{"formula": "TmRu", "sg": "No. 221", "xc": "ML-DFT (r2SCAN)", "remark": "4f levels left out", "predicted band gap [eV]": 0.00}
{"formula": "NdVO4", "sg": "I41/a", "xc": "ML-DFT (r2SCAN)", "hole mass [m_e]": 3.17}